The (101) surface of Zr3Cu [I-42m] was studied in ML-DFT (r2SCAN), where its surface energy σ equals 1.8 J/m^2.